Surrogate-model predictions

Crystal	Case	Theory	Binding energy E_b for Si_Hf⁰ + Mnᵢ⁺³ -> (Si_Hf–Mnᵢ)⁺³ (energy cost of separating the pair) [eV]
baddeleyite-type HfO₂	manganese-silicon pair (Mnᵢ–Si_Hf)	ML-DFT-HSE06	1.83